Surrogate-model predictions

- chromium(110) on top of molybdenum diboride (01−12) (rhombohedral molybdenum diboride type): surrogate r2SCAN+rVV10 (remark: this method has passed no lab check, and failed one on pairs that react) work of separation 4.1 J/m²
- orthorhombic barium zinc oxysulfide (110) on top of olivine-type calcium orthogermanate (101): surrogate r2SCAN+rVV10 work of separation 1.79 J/m²